Estimates, from a fitted model

For each compound: ML-estimated forbidden gap [electronvolts]; ML-estimated melting temperature [kelvin]; ML-estimated formation enthalpy [eV/atom]; ML-estimated modulus of elasticity [GPa]
Y3CuGeS7: 2.50 1500 -1.67 90
Bi2P4S13: 1.90 850 -0.30 35.4
CdSn0.5Ge0.5P2 (No. 122): 1.44 1100 -0.19 87
Ag3SBr0.17I0.83: 1.04 900 -0.19 29.1
SnH5CI2.35Br0.65N2: 1.73 530 -0.32 13.9
In15.33Bi10.67S38: 1.41 1100 -0.55 53
Zn0.85S0.94Ga0.15P0.06: 3.10 1600 -1.00 88
Ba4.5Sr0.5B3O9F: 5.43 1700 -3.18 70
CdSe0.18S0.82: 2.22 1600 -0.77 48.1
Cu0.01Bi1.84As0.16SeS2: 0.84 960 -0.31 49.0
Cd5(GaS4)2: 2.68 1500 -0.81 52
BaK2SnSe4: 2.55 1200 -1.36 29.0
I-42d Ag0.25AlNa0.75S2: 3.59 1100 -1.32 38.7
AgSn2(PO4)3: 4.44 1400 -2.18 132
Na6Cd6Ga4Se15: 2.44 1100 -0.92 34.8
CaTi0.35Sc0.65O2.9: 3.85 2300 -3.54 221
K4CuI6 (No. 128): 3.30 680 -1.33 15.3
SnW2O6: 1.71 1400 -1.98 123
NaHoTe3Se11: 1.13 800 -0.44 30.1
Tl0.05Ga0.95N: 2.87 2000 -0.63 262
Li0.4Cu1.6ZnSnS4: 1.58 1200 -0.68 71
DyGa3Se6: 2.14 1300 -1.11 58
NaNdZnTe3: 1.54 1200 -1.15 36.8
La3Al5ZrO14: 5.95 2100 -3.66 194